Q: What does ML-DFT-r2SCAN give for DyPdCa (Pnma, no. 62)?
A: The transverse sound speed is 1.6 km/s.

Q: What does ML-DFT-r2SCAN give for BiMg2ScO6 (R3, no. 146)?
A: The elastic constant (C11) is 281 GPa.